# Machine-learning estimates for real and hypothetical materials (not simulated directly)

formula  space group  system  method  remark  result
amorphous Hf88Pb12 oxynitride with 8% N  -  -  ML-r2SCAN+rVV10  a learned potential made the glass  ρ 9.40 g/cm^3
SiTeS  P3_221, trigonal  -  ML-DFT-r2SCAN  -  mean linear CTE at room temperature 16.3 ppm/K
TmScO3  R-3c  temperature: 300  ML-DFT-r2SCAN  -  average lattice thermal conductivity κ_L at room temperature without isotope scattering (Boltzmann transport equation, r2SCAN) 4.3 W/m·K
Ag2CdSnSe3S (30-2)  Cm, monoclinic  -  ML-RPBE  -  RPBE ΔE_ads(*O) 1.78 eV
amorphous Sb19Ge10Te65Se6  -  -  ML-r2SCAN+rVV10  a learned potential made the glass  formation energy per atom (E_form) 0.02 eV atom⁻¹
ZrCuIn  Cmcm, orthorhombic  -  ML-DFT-r2SCAN  -  estimated band gap 0.00 eV
Tl2C2O4  Pbam  -  ML-DFT-r2SCAN  -  estimated band gap 2.78 eV
GaAs0.25P0.75/GaAs on GaP(001)  -  -  ML-HSE06 + SOC  this method failed a lab check  VBM of the first layer relative to the second layer -0.51 eV